Machine-learning estimates, not calculations

## Fm-3m Pd(100) on Fd-3m C(110)
ML-predicted r2SCAN+rVV10 results
remark: this method failed a lab check: work of separation
separation work: 4.25 J m-2

## Cmc21 SrBi2Ta2O9(100) on Fd-3m MgSc2S4(100)
ML-predicted r2SCAN+rVV10 results
separation work: 1.5 J m-2

## AlB$_2$ (10$\bar{1}$2)/CuCrO$_2$ (1$\bar{1}$02) junction
ML-predicted r2SCAN+rVV10 results
remark: this method failed a lab check: work of separation
separation work: 2.32 J m-2

## Mo(110) on HfSi2(101) (C49 structure)
ML-predicted r2SCAN+rVV10 results
remark: this method has passed no lab check, and failed one on pairs that react
ideal work of separation (W$_{sep}$): 3.91 J m-2

## P4/mmm NbIr(100) on Fm-3m Al(111)
ML-predicted r2SCAN+rVV10 results
separation work: 4.69 J m-2

## BaNb$_4$O$_6$ (100)/Pt (100) junction
ML-predicted r2SCAN+rVV10 results
separation work: 4.18 J m-2

## P6/mmm ZrB2(11-20) on I4/mcm Cr5B3(001)
ML-predicted r2SCAN+rVV10 results
separation work: 5.02 J m-2

## Cu$_3$Ge (100)/InSb (111)A junction
ML-predicted r2SCAN+rVV10 results
remark: this method failed a lab check: work of separation
separation work: 1.17 J m-2

## Al$_3$Sc (111)/YB-terminated YB$_2$ (11$\bar{2}$1) interface
ML-predicted r2SCAN+rVV10 results
remark: this method has passed no lab check, and failed one on pairs that react
ideal work of separation (W$_{sep}$): 2.52 J m-2

## ThNiSn (110)/Rb$_2$S$_5$ (001) junction
ML-predicted r2SCAN+rVV10 results
separation work: 2.2 J m-2

## Pm-3m YMg(100) on Pm-3n Nb3Au(111)
ML-predicted r2SCAN+rVV10 results
separation work: 3.1 J m-2

## La (001)/NiGe (111) interface
ML-predicted r2SCAN+rVV10 results
remark: this method has passed no lab check, and failed one on pairs that react
ideal work of separation (W$_{sep}$): 2.73 J m-2

## V$_3$Si (100)/SrWO$_4$ (001) junction
ML-predicted r2SCAN+rVV10 results
remark: this method failed a lab check: work of separation
separation work: 1.49 J m-2

## Sn (100)/Cu$_3$TaSe$_4$ (110) junction
ML-predicted r2SCAN+rVV10 results
remark: this method failed a lab check: work of separation
separation work: 0.67 J m-2

## R-3m Ca2AsI(10-11) on R-3m RbNdSe2(0001)
ML-predicted r2SCAN+rVV10 results
separation work: 0.28 J m-2

## P-6m2 WN(10-10) on Pm-3n V3Si(100)
ML-predicted r2SCAN+rVV10 results
separation work: 3.46 J m-2

## Pd$_{20}$Te$_7$ (11$\bar{2}$0)/As (0001) junction
ML-predicted r2SCAN+rVV10 results
separation work: 1.09 J m-2

## TiRu (100)/ZrMo$_2$ (100) junction
ML-predicted r2SCAN+rVV10 results
separation work: 4.76 J m-2

## Ag$_2$F (10$\bar{1}$0)/HgCdTe$_2$ (001) [zincblende (100)] junction
ML-predicted r2SCAN+rVV10 results
remark: this method failed a lab check: work of separation
separation work: 0.65 J m-2

## CuAu (110)/BeTe (111)B junction
ML-predicted r2SCAN+rVV10 results
remark: this method failed a lab check: work of separation
separation work: 1.12 J m-2

## LaCuOS (101)/SnTe (111) junction
ML-predicted r2SCAN+rVV10 results
separation work: 0.69 J m-2

## I4/mcm CuAl2(110) on P21/c As2Se3(010)
ML-predicted r2SCAN+rVV10 results
remark: this method failed a lab check: work of separation
separation work: 0.94 J m-2

## ThN (111)/Co$_2$MnSi (111) junction
ML-predicted r2SCAN+rVV10 results
separation work: 4.1 J m-2

## F-43m ZnTe(100) on P63/mmc GaS(0001)
ML-predicted r2SCAN+rVV10 results
separation work: 0.23 J m-2

## LuMg (110)/Al (100) junction
ML-predicted r2SCAN+rVV10 results
separation work: 2.41 J m-2

## TiSi$_2$ (001) (Fddd)/Ti$_2$AlC (0001) junction
ML-predicted r2SCAN+rVV10 results
separation work: 4.31 J m-2

## NdPdBi (110)/AlAs (110) junction
ML-predicted r2SCAN+rVV10 results
separation work: 1.14 J m-2

## Ta$_4$AlC$_3$ (0001)/ThO$_2$ (111) junction
ML-predicted r2SCAN+rVV10 results
remark: this method failed a lab check: work of separation
separation work: 1.61 J m-2

## P63/mmc AlTi4N3(0001) on Pnma LaGaO3(100)
ML-predicted r2SCAN+rVV10 results
remark: this method failed a lab check: work of separation
separation work: 3.51 J m-2

## Ta$_2$C (0001)/ZnPtF$_6$ (01$\bar{1}$2) junction
ML-predicted r2SCAN+rVV10 results
remark: this method failed a lab check: work of separation
separation work: 4.46 J m-2

## Ti$_2$O (01$\bar{1}$1)/Mg$_2$GeO$_4$ (110) junction
ML-predicted r2SCAN+rVV10 results
remark: this method failed a lab check: work of separation
separation work: 2.58 J m-2

## Zr$_3$O (0001)/SrMg$_2$N$_2$ (0001) junction
ML-predicted r2SCAN+rVV10 results
remark: this method failed a lab check: work of separation
separation work: 1.69 J m-2